Estimated by a model fitted to DFT

## cubic PbSe (111)/hexagonal CdSe (0001)A interface
surrogate r2SCAN+rVV10 results
work of separation: 0.58 J/m²

## AlB2-type YSi₂ (101̄0)/monoclinic Ba₂ZnO₃ (001) interface
surrogate r2SCAN+rVV10 results
remark: this method failed a lab check: work of separation
work of separation: 1.29 J/m²

## pyrite-type PdSb₂ (111)/apatite Ca₅P₃O₁₂F (0001) interface
surrogate r2SCAN+rVV10 results
remark: this method failed a lab check: work of separation
work of separation: 0.73 J/m²

## cubic ZnGa₂O₄ (100)/rock-salt LiF (100) interface
surrogate r2SCAN+rVV10 results
work of separation: 0.48 J/m²

## I4/mmm ZrAl3(001) on I4/mmm Sr3Ti2O7(001)
surrogate r2SCAN+rVV10 results
remark: this method failed a lab check: work of separation
work of separation: 2.02 J/m²

## P-3m1 Sb2Te(0001) on P63/mmc Zr(0001)
surrogate r2SCAN+rVV10 results
work of separation: 1.94 J/m²

## P4/mmm BaNb7O9(001) on Fddd TiSi2(010)
surrogate r2SCAN+rVV10 results
work of separation: 0.98 J/m²

## tetragonal Nb₅Se₄ (100)/rhombohedral MgCN₂ (011̄2) interface
surrogate r2SCAN+rVV10 results
remark: this method failed a lab check: work of separation
work of separation: 0.18 J/m²

## interface between Au (001) and scheelite-structured BaWO₄ (101)
surrogate r2SCAN+rVV10 results
remark: this method failed a lab check: a work of adhesion's change between two substrates
work of separation: 0.5 J/m²

## orthorhombic AuSn₄ (010)/hexagonal La (0001) interface
surrogate r2SCAN+rVV10 results
work of separation: 2.72 J/m²

## F-43m GaAs(100) on F-43m VFeSb(100)
surrogate r2SCAN+rVV10 results
work of separation: 2.47 J/m²

## rhombohedral RbDyS₂ (0001)/tetragonal Bi₂O₂Se (112) interface
surrogate r2SCAN+rVV10 results
work of separation: 0.42 J/m²

## cubic Cu₃NbS₄ (100)/TiO₂ (112) (I4₁/amd) interface
surrogate r2SCAN+rVV10 results
work of separation: 0.54 J/m²

## Pm-3m LaMg(100) on Fm-3m NaBr(100)
surrogate r2SCAN+rVV10 results
remark: this method failed a lab check: work of separation
work of separation: 0.32 J/m²

## hexagonal LaSeF (101̄0)/half-Heusler NbFeSb (100) interface
surrogate r2SCAN+rVV10 results
work of separation: 1.16 J/m²

## rhombohedral Ni₃C (112̄3)/hexagonal BN (0001) interface
surrogate r2SCAN+rVV10 results
remark: this method failed a lab check: work of separation
work of separation: 0.57 J/m²